Surrogate-model predictions

α-Th(100) deposited on tetragonal MgF2(110) was studied in ML-estimated r2SCAN+rVV10 (remark: this method failed a lab check: work of separation), where its W_sep equals 0.84 J m⁻².